According to ML-r²SCAN, V$_{3}$Pt in contact with Si (111), with W segregation has an interface energy per unit area of 0.46 J m⁻². At the ML-HSE level, interstitial As in Li4CaAs2 (R-3m) (remark: further charges may be stable) shows a (0/1+) level relative to the valence band maximum of 0.47 eV.